Formula	Space group	System	Theory	Remark	Result
SrPdIn	P213	(201) surface	ML-r2SCAN meta-GGA	-	electron work function 3.23 eV
half-Heusler ZrPtSn	-	(111)-oriented surface	ML-r2SCAN meta-GGA	-	surface energy γ 1.79 J/m^2
La2Ag4Al3Si	P-4m2	-	ML-r2SCAN meta-GGA	-	modulus of rigidity (G) 33.3 GPa
Eu3Ga2As4	C2/c	europium diffusion via vacancies, ion charge: 2, path: the easiest	ML-HSE06 on a learned potential's paths	-	activation energy for migration 1.37 eV
Na4Ga4Bi3HPdRh2	P4/mnc	-	ML-r2SCAN+rVV10	-	modulus of rigidity (G) 24.2 GPa
amorphous Ge17As45S38 (at.%)	-	-	ML-r2SCAN with HSE06's shift	a learned potential made the glass; this method failed a lab check	estimated Tauc gap 1.41 eV
tetragonal Sr2ZnN2 (001)/triclinic HfZrO4 (110) [baddeleyite (110)] stack	-	-	ML-r2SCAN+rVV10 with HSE06 band edges	-	valence band discontinuity ΔE_v (positive if higher in Sr2ZnN2) 2.38 eV
trigonal La2O3 (0001)/tetragonal SnO2 (101) stack, fit 3	-	-	ML-r2SCAN+rVV10 with HSE06 band edges	-	valence band discontinuity ΔE_v (positive if higher in La2O3) 0.57 eV
MgTlAs	R-3m	-	ML-r2SCAN meta-GGA	-	bulk modulus K 30.2 GPa
NaZnAs	F-43m	-	ML-r2SCAN meta-GGA	-	estimated VBM–CBM gap 0.62 eV
tantalum	Im-3m	migration of the tantalum interstitial, path: the easiest	ML-r2SCAN on a learned potential's paths	-	activation energy for migration 0.09 eV
Na2YBiS4	P2/m	-	ML-r2SCAN+rVV10	without LO-TO splitting	top zone-centre optical mode 281 cm^-1
La6SnSb	P4/mmm	-	ML-PBEsol+SOC	-	electrical resistivity at 300 K 78 μΩ·cm
P6/mmm TaB2(0001) on Im-3m Mo(110)	-	-	ML-r2SCAN+rVV10	this method failed a lab check	work of separation 5.98 J/m^2
film of Cu (001) on YSi (111) (CrB type)	-	-	ML-r2SCAN+rVV10	this method failed a lab check	work of separation 2.58 J/m^2
La3Fe5NbO14	C2	-	ML-r2SCAN and HSE06	-	electronic dielectric constant 5.52
aragonite-type LaBO3 (101)/rhombohedral LaAlO3 (11-20) stack	-	-	ML-r2SCAN+rVV10 with HSE06 band edges	-	valence band discontinuity ΔE_v (positive if higher in LaBO3) -0.40 eV
CuGeSn2	P2_1	-	ML-r2SCAN meta-GGA	-	E_f 0.10 eV/atom
NaMgSiO4	Pnma	(010) surface	ML-r2SCAN meta-GGA	-	VBM depth below vacuum 5.53 eV
monolayer PbI2 on Ga(010)	-	-	ML-r2SCAN+rVV10	-	work of separation without relaxation 0.22 J/m^2
amorphous Ge42As26Te32 (at.%)	-	-	an ML model of a learned potential	-	mass density 5.18 g cm⁻³
film of cubic CoSi (100) on tetragonal Ba2HfS4 (110), fit 2	-	-	ML-r2SCAN+rVV10 with HSE06 band edges	this method failed a lab check	Schottky barrier height for electrons -0.18 eV
PtAu2Zn	P4mm	-	ML-r2SCAN meta-GGA	-	intraband plasma frequency 7.40 eV
Al2O3 with a crystalline Hf3YC4 metal gate, interfacial oxygen 2 nm⁻²	-	-	ML-r2SCAN meta-GGA	a learned potential made the glass	ideal work of separation with unrelaxed surfaces 3.55 J/m^2